Approximate values from a learned model for materials that may not exist.

Lu4Hf3O12 (P1), at 300 K | ML-r²SCAN | isotopically pure lattice thermal conductivity: 3.8 W/(m K)
MgPt2Al5 intermetallic (No. 71) | ML-r²SCAN | plasma frequency: 5.42 eV
Mg3PtCu2 intermetallic (No. 164), (10-12) facet | ML-r²SCAN | work function: 3.97 eV
As3P3Ru2S9O9 (P21) | ML-r2SCAN and HSE06 | electronic permittivity: 4.09
Ho2Pd2O7 (holmium palladium oxide) (No. 227) | ML-r²SCAN | mean lattice thermal conductivity with one isotope of each element at 300 K by the Boltzmann equation in r2SCAN: 12.5 W/(m K)
TiRu2Al5Si (titanium ruthenium aluminum silicide) (No. 5) | ML-r²SCAN | resistivity at 300 K: 66 μΩ cm
F in Cu at 500 K | ML-r²SCAN | free energy of segregation to grain boundaries: -0.97 eV
amorphous Si28S72 (at.%) | ML-r2SCAN with HSE06's shift (remark: a learned potential made the glass; this method failed a lab check) | predicted Tauc gap: 3.34 eV
Mg12NiSn4Pd3 intermetallic (No. 87), (100) facet | ML-GGA-PBEsol | work function: 3.82 eV
fcc Cu (100)/orthorhombic AlInN2 (110) [wurtzite (10-10)] Schottky contact | ML-r2SCAN+rVV10 with HSE06 band edges (remark: this method failed a lab check) | electron barrier: 0.68 eV
interface of GaSb with CdSe grown on In0.125Al0.875Sb(001) | ML-HSE06+SOC (remark: this method failed a lab check) | hole barrier from the first layer into the second: 1.39 eV
LaCoC2 (lanthanum cobalt carbide) (No. 9) | ML-r²SCAN (remark: without LO-TO splitting) | highest zone-center phonon: 1330 cm-1
interface between Mo (110) and MoB2 (10−14) | ML-r2SCAN+rVV10 (remark: this method failed a lab check) | work of separation: 4.62 J/m²
Ba3SiNi5O12 (No. 157), Ni–Ba antisite pair, charge: 0 | ML-r2SCAN+U | energy to exchange two nearby atoms: 3.88 eV
CuVTi3TaZr3N (No. 5) | ML-GGA-PBEsol | predicted band gap: 0.00 eV
CdW gate on HfSiO4, with 4.5 O/nm² at the interface | ML-r²SCAN (remark: a learned potential made the glass; this method failed a lab check) | effective work function: 4.64 eV
amorphous Al62Si38 oxynitride with 17% N | ML-r2SCAN+rVV10 (remark: a learned potential made the glass) | formation energy: -2.74 eV/atom
CaLa5LuZrO12 (C2) | ML-HSE06 | electronic permittivity: 3.84
AgBiTi2O6 (silver bismuth titanium oxide) (No. 146) | ML-r²SCAN | formation energy: -2.33 eV/atom
LaAmS3 (lanthanum americium sulfide) (No. 73), (111) facet | ML-r²SCAN | ionization potential: 5.01 eV
Mn2SnSbSe8 (P-4m2) | ML-HSE06 | predicted band gap: 0.00 eV
Ni8Ca7Si17O48 (No. 1) | ML-r2SCAN+U | bulk modulus: 101 GPa
interface between Cu (111) and CdF2 (110) | ML-r2SCAN+rVV10 with HSE06 band edges | electron barrier: 0.92 eV
In4HgAs4S (No. 160) | ML-r²SCAN | electronic permittivity by r2SCAN: 13.1
NiPd2Ga3 intermetallic (No. 123), (310) facet | ML-r²SCAN | surface energy: 1.15 J/m2
ordered Ga0.25Al0.75B (No. 166) | ML-r²SCAN | predicted band gap: 0.00 eV
Li2MnS3 (lithium manganese sulfide) (No. 12) | ML-r²SCAN | shear modulus: 38.3 GPa
YNb3V6O24 (No. 15) | ML-r²SCAN (remark: without LO-TO splitting) | highest zone-center phonon: 1057 cm-1
GdTh5 intermetallic (No. 65), Th–Gd antisite pair, charge: 0 | ML-r²SCAN | energy to exchange two nearby atoms: 0.10 eV
amorphous Si60Ba26Ge14 oxide | ML-r2SCAN with HSE06's shift (remark: a learned potential made the glass; this method failed a lab check) | predicted Tauc gap: 5.80 eV
LaAuTe2 (P21/c), (111) surface | ML-r²SCAN | surface energy: 0.39 J/m2
Rh2Co intermetallic (No. 63), (151) facet | ML-r²SCAN | work function: 4.87 eV